a Nb3Au (100)/SrV2O6 (001) stack was studied in ML-r2SCAN+rVV10 with HSE06 band edges (remark: this method failed a lab check), where its electron Schottky barrier equals 0.52 eV.
Ce4TeBr6O3 (space group P-4, no. 81) was studied in ML-DFT-r2SCAN, where its r2SCAN electronic dielectric constant equals 5.41.
R-3m Bi3Se4(0001) on R-3m Bi2Te2Se(0001) was studied in ML-r2SCAN+rVV10 with HSE06 band edges (remark: this method failed a lab check), where its electron Schottky barrier equals -0.48 eV.
The (201) facet of Cs4AuCl3 (space group Cmmm, no. 65) was studied in ML-r2SCAN+rVV10, where its E_vac − E_VBM equals 4.60 eV.
The (11-21) facet of W7Mo (space group P3_121, no. 152) was studied in ML-r2SCAN+rVV10, where its WF equals 4.52 eV.
Within ML-r2SCAN+rVV10, non-crystalline Al31.2Zr7.3O61.5 (remark: a learned potential made the glass) is found to have a ΔE_form of -3.31 eV per atom.
SrMg3Ge4Te8 (space group R-3m) was studied in ML-r2SCAN+rVV10, where its electron effective mass m* equals 0.250 m0.
the Si–a-Hf0.5Si0.5O1.45N0.36 interface was studied in ML-r2SCAN with hybrid band edges (remark: a learned potential made the glass; this method failed a lab check), where its conduction-band offset ΔE_c (Hf0.5Si0.5O1.45N0.36 relative to Si) equals 1.64 eV.
Within ML-DFT-r2SCAN, a NiSb2/c-BN (110) Schottky contact is found to have an interface energy E_int of 3.75 J m-2.
Sr4HfTiPt2O12 (space group P2_1/c, no. 14) was studied in ML-DFT-HSE06, where its predicted bandgap equals 2.89 eV.
Bi2Ge2O7 (space group Fd-3m) (at 300 K) was studied in ML-DFT-r2SCAN, where its isotopically pure κ_ph equals 2.39 W/mK.
Within ML-DFT-PBEsol, the (001) surface of YCr3C3 (space group Cmcm) is found to have a WF of 3.49 eV.